# Machine-learning estimates for known or invented materials (not simulated directly)

1. potassium hydride (100) (Fm$\bar{3}$m)/zinc sulfide (110) (F$\bar{4}$3m) interface: ML-r²SCAN+rVV10 (remark: this method failed a lab check) work of separation 0.6 J/m²
2. calcium(111) (Fm$\bar{3}$m)/NbPd$_3$(101) (I4/mmm) interface: ML-r²SCAN+rVV10 (remark: this method failed a lab check) work of separation 2.8 J/m²
3. indium disilicate (010) (C2/m)/bismuth selenide (0001) (R$\bar{3}$m) interface: ML-r²SCAN+rVV10 (remark: this method failed a lab check) work of separation 0.5 J/m²
4. zinc sulfide (110) (F$\bar{4}$3m)/Al$_5$C$_3$N(0001) (P6$_3$/mmc) interface: ML-r²SCAN+rVV10 (remark: this method failed a lab check) work of separation 0.4 J/m²
5. barium calcium tungstate (110) (I4/m)/Sb$_2$Te$_2$Se(0001) (R$\bar{3}$m) interface: ML-r²SCAN+rVV10 (remark: this method failed a lab check) work of separation 0.4 J/m²
6. strontium titanate (110) (Pm$\bar{3}$m)/calcium fluoride (111) (Fm$\bar{3}$m) interface, lattice match 3: ML-r²SCAN+rVV10 (remark: this method failed a lab check) work of separation 1.1 J/m²
7. zirconia(100) (Pca2$_1$)/zinc telluride (110) (F$\bar{4}$3m) interface: ML-r²SCAN+rVV10 (remark: this method failed a lab check) work of separation 0.5 J/m²
8. magnesium fluoride (100) (P4$_2$/mnm)/HZO(110) (P$\bar{1}$) [baddeleyite (110)] interface: ML-r²SCAN+rVV10 (remark: this method failed a lab check) work of separation 1.1 J/m²
9. trinickel boride (001) (Pnma)/CaGe$_2$O$_5$(010) (P$\bar{1}$) interface: ML-r²SCAN+rVV10 (remark: this method failed a lab check) work of separation 1.6 J/m²
10. P2/c ScNbO4(010) on Pm-3m YPd3(100): ML-r²SCAN+rVV10 (remark: this method failed a lab check) work of separation 2.0 J/m²
11. niobium triselenide (001) (P2$_1$/m)/cadmium selenide (100) (F$\bar{4}$3m) interface: ML-r²SCAN+rVV10 (remark: this method failed a lab check) work of separation 0.4 J/m²
12. ScAl$_3$C$_3$(10$\bar{1}$0) (P6$_3$/mmc)/calcium fluoride (111) (Fm$\bar{3}$m) interface: ML-r²SCAN+rVV10 (remark: this method failed a lab check) work of separation 0.7 J/m²
13. Pnma CaSc2O4(100) on I4/mmm TaNi2(112): ML-r²SCAN+rVV10 (remark: this method failed a lab check) work of separation 2.2 J/m²
14. PaAs$_2$(001) (P4/nmm)/titanium dioxide (101) (I4$_1$/amd) interface: ML-r²SCAN+rVV10 (remark: this method failed a lab check) work of separation 0.7 J/m²
15. Pnnm CaCl2(010) on P21/c La2SiO5(010): ML-r²SCAN+rVV10 (remark: this method failed a lab check) work of separation 0.9 J/m²
16. Pca21 CoAsS(010) on R-3m KYS2(0001): ML-r²SCAN+rVV10 (remark: this method failed a lab check) work of separation 0.3 J/m²
17. arsenic telluride (100) (C2/m)/indium monoselenide (0001) (R3m) interface: ML-r²SCAN+rVV10 (remark: this method failed a lab check) work of separation 0.2 J/m²
18. iron(111) (Im$\bar{3}$m)/barium sulfide (100) (Fm$\bar{3}$m) interface: ML-r²SCAN+rVV10 (remark: this method failed a lab check) work of separation 1.2 J/m²
19. SrCu$_2$O$_2$(100) (I4$_1$/amd)/tin dioxide (100) (P4$_2$/mnm) interface: ML-r²SCAN+rVV10 (remark: this method failed a lab check) work of separation 1.1 J/m²
20. Pa-3 RuTe2(100) on Fd-3m MgIn2S4(100): ML-r²SCAN+rVV10 (remark: this method failed a lab check) work of separation 0.9 J/m²
21. ruthenium ditelluride (110) (Pa$\bar{3}$)/pentatitanium trisilicide (10$\bar{1}$0) (P6$_3$/mcm) interface: ML-r²SCAN+rVV10 (remark: this method failed a lab check) work of separation 3.3 J/m²
22. KTbS$_2$(10$\bar{1}$4) (R$\bar{3}$m)/platinum diphosphide (110) (Pa$\bar{3}$) interface, lattice match 4: ML-r²SCAN+rVV10 (remark: this method failed a lab check) work of separation 0.8 J/m²
23. titanium disilicide (010) (Cmcm)/barium oxide (100) (Fm$\bar{3}$m) interface: ML-r²SCAN+rVV10 (remark: this method failed a lab check) work of separation 1.3 J/m²
24. Pd$_2$B(101) (Pnnm)/neodymium nitride (100) (Fm$\bar{3}$m) interface: ML-r²SCAN+rVV10 (remark: this method failed a lab check) work of separation 1.9 J/m²